Properties predicted by machine learning for known or invented materials.

| compound | symmetry | theory | ideal solar cell efficiency for a 0.5 μm thick absorber with direct absorption only [%] |
|---|---|---|---|
| Ba3ZnV4O14 | P-1 | ML-r2SCAN shifted to the HSE06 gap | 0.0 |
| Cl3 Cs3 I4 Pb2 | C2221 | ML-r2SCAN+rVV10 shifted to the HSE06 gap | 6.1 |
| Ac1 Br1 Mg1 Pb1 | R-3m | ML-r2SCAN shifted to the HSE06 gap + SOC | 16.9 |
| Bi2 I1 O11 P2 Tl1 | R-3m | ML-r2SCAN shifted to the HSE06 gap | 0.4 |